Ti4C2O (C2/m), (101) surface plane by ML-PBEsol -> surface energy γ 2.04 J/m2
SrTaW4O13 (Im-3m), (211) surface by ML-r2SCAN -> surface energy γ 1.35 J/m2
Tl3NaTe2 (C2/m), (40-1) surface plane by ML-r²SCAN+rVV10 -> surface energy γ 0.25 J/m2
FeAsO4 (Cmcm), (110) surface plane by ML-r2SCAN -> surface energy γ 0.75 J/m2
AlPdSr2O6 (I4/m), (120) surface plane by ML-r2SCAN -> surface energy γ 1.22 J/m2
Ta4Cu2O11 (P2_1), (001) surface plane by ML-r²SCAN+U+rVV10 -> surface energy γ 1.29 J/m2
CsMgSbO4 (F-43m), (110) surface by ML-r2SCAN -> surface energy γ 0.78 J/m2
SnHf2O5 (Pnma), (120) surface plane by ML-r²SCAN+rVV10 -> surface energy γ 0.92 J/m2
NaSc2S3 (P-3m1), (01-12) surface by ML-r²SCAN+rVV10 -> surface energy γ 0.66 J/m2
C5H10F2N2 (Cm), (010) surface plane by ML-r²SCAN+rVV10 -> surface energy γ 0.16 J/m2
Th2AgZnSi2 (Pmm2), (100) surface by ML-PBEsol -> surface energy γ 1.55 J/m2
W2Nb3Na13Se20 (Cc), (10-1) surface plane by ML-r²SCAN+rVV10 -> surface energy γ 0.28 J/m2
C17H12ClN3O5 (P-1), (010) surface plane by ML-r²SCAN+rVV10 -> surface energy γ 0.13 J/m2
InSc2S4 (C2), (201) surface plane by ML-r2SCAN -> surface energy γ 0.45 J/m2
BiHg3Fr (Cmcm), (010) surface plane by ML-r²SCAN+rVV10 -> surface energy γ 0.36 J/m2
Zr6SiSb2 (Immm), (011) surface plane by ML-r2SCAN -> surface energy γ 1.55 J/m2
Ta5Ag3Ca (Cmcm), (001) surface plane by ML-r2SCAN -> surface energy γ 0.83 J/m2
Tb4Si3S12 (P2_1/c), (001) surface plane by ML-r2SCAN -> surface energy γ 0.50 J/m2
Ag2BaGe3S2O4 (I-42m), (102) surface plane by ML-r²SCAN+rVV10 -> surface energy γ 0.67 J/m2
Ag3CuSeCa (P2_1), (100) surface plane by ML-r²SCAN+rVV10 -> surface energy γ 0.85 J/m2
ordered Bi2Te2.5Se0.5 (P2/m), (100) surface plane by ML-r2SCAN -> surface energy γ 0.11 J/m2
NbInBa2O6 (P6_3/mmc), (11-24) surface plane by ML-r2SCAN -> surface energy γ 1.22 J/m2
In2CuLa (P4/nmm), (001) surface plane by ML-r²SCAN+rVV10 -> surface energy γ 1.11 J/m2
Au3V (Pm-3m), (111) surface plane by ML-r2SCAN -> surface energy γ 1.15 J/m2